{"compound": "melt-quenched amorphous As₁₂Sb₂₂Se₁₀Te₅₆", "method": "ML-r2SCAN+D3", "remark": "a learned potential made the glass", "ΔEf [eV per atom]": 0.0}
{"compound": "Cd₀.₅Mg₀.₅S₀.₉₃₇₅Se₀.₀₆₂₅/InₓGa₁₋ₓP (x = 0.9375) heterojunction, coherently strained to (110)-oriented In₀.₃₆Ga₀.₆₄As", "method": "ML-HSE06 + SOC", "remark": "this method failed a lab check", "valence band offset Ev(Cd₀.₅Mg₀.₅S₀.₉₃₇₅Se₀.₀₆₂₅) − Ev(In₀.₉₃₇₅Ga₀.₀₆₂₅P) [eV]": -1.4}
{"compound": "largely disordered Ta3La on amorphous HfO2 with 4.5 O/nm² between them", "method": "ML-r2SCAN", "remark": "a learned potential made the glass", "work of separation with slabs frozen at the interface geometry [J/m²]": 3.3}
{"compound": "melt-quenched amorphous Zr₀.₈₇Ga₀.₁₃O₁.₉₃₅", "method": "ML-r2SCAN with HSE06's shift", "remark": "a learned potential made the glass; this method failed a lab check", "predicted Tauc gap energy ET [eV]": 5.1}